Formula  Symmetry  Method  Valence-band spin splitting [meV]
Sr3BeTe4  P-43m  ML-r2SCAN + spin-orbit coupling  0.05
monoclinic Si13H12BrN3O4  Cc, monoclinic  ML-r2SCAN + spin-orbit coupling  0.13
Sc3Al3Re2O16  Cc  ML-r2SCAN + spin-orbit coupling  1.16
Ag2GeS3  Cmc21  ML-r2SCAN + spin-orbit coupling  6.07
triclinic KCa3GaAl2Ge3O14  P1, triclinic  ML-r2SCAN + spin-orbit coupling  0.09
tetragonal HgCd3In8Se16  P-4m2, tetragonal  ML-r2SCAN + spin-orbit coupling  0.03
BaCHF2  P-3  ML-r2SCAN + spin-orbit coupling  0.00
monoclinic PbRu(PO4)2  C2/m, monoclinic  ML-r2SCAN + spin-orbit coupling  0.00